Estimates, from a fitted model

ML-estimated formation enthalpy [eV/atom]
copper palladium tin selenide (Cu<sub>2</sub>PdSnSe<sub>4</sub>): -0.34
Cs2TiGeBr10: -1.3
tin boride (SnB): 0.05
yttrium thallium fluoride (YTlF<sub>4</sub>): -3.5
SeMoS<sub>6</sub>: -0.35
H<sub>4</sub>AsO<sub>4</sub>F [Pnma]: -1.3
Ag<sub>3</sub>PS<sub>3</sub>: -0.23
rubidium gold iodide (RbAuI<sub>4</sub>): -0.63
Cs-Nb compound CsNb<sub>3</sub>: 0.21
Mo-Al-Cu compound MoAl<sub>1.84</sub>Cu<sub>0.16</sub> [P6<sub>3</sub>/mmc]: -0.33
Fe<sub>2</sub>SO<sub>4</sub>: -1.5
MgCuGe2: -0.13
strontium calcium chloride (SrCa<sub>3</sub>Cl<sub>8</sub>): -2.8
CSeCl<sub>7</sub>: -0.31
GeW<sub>3</sub>: 0.00
In-Ni compound In<sub>2</sub>Ni [P6<sub>2</sub>22]: -0.20
Zr2GeRh2: -1.0
Be-Ru compound Be<sub>2</sub>Ru: -0.35
rubidium indium hydride (RbInH<sub>4</sub>): -0.11
cesium silver europium chloride (Cs<sub>2</sub>AgEuCl<sub>6</sub>): -2.1
praseodymium lead oxide (Pr<sub>12</sub>PbO<sub>20</sub>): -3.5
HNO<sub>3</sub>: -0.43
Ag<sub>6</sub>NiTeO<sub>7</sub>: -0.65
HoC2N3: -0.64